Rough figures, taken from calculations and perturbed at random

Q: What does approximate HSE06 give for Sc_Hf-Ta_Hf in baddeleyite-type HfO2?
A: The Eb (positive if bound) for (Sc_Hf-Ta_Hf)^2- formed from Sc_Hf^- + Ta_Hf^- is 0.08 eV.